Rough figures, taken from calculations and perturbed at random

1. Si-I, first-neighbour pair formed by one C atom in an interstitial position and Zn at a site normally held by Si: approximate HSE06 (remark: Zn_Si–C_i(+1) can rearrange into a lower defect; Zn_Si–C_i(+1) has rearranged away from the named sites; the host may rearrange around Zn_Si–C_i(+1); Zn_Si–C_i(0) can rearrange into a lower defect; Zn_Si–C_i(0) has rearranged away from the named sites; the host may rearrange around Zn_Si–C_i(0); Zn_Si–C_i can rearrange into a lower defect) position of the +1/0 level above the VBM 0.42 eV